## film of cubic MgTe2(110) on rhombohedral LaCuO2(01-12)
ML-r²SCAN+rVV10 with HSE06 band edges results
VBO (MgTe2 − LaCuO2): 1.16 eV

## KGeF3 (No. 194)
ML-DFT (r2SCAN) results
heat of formation: -2.56 eV/atom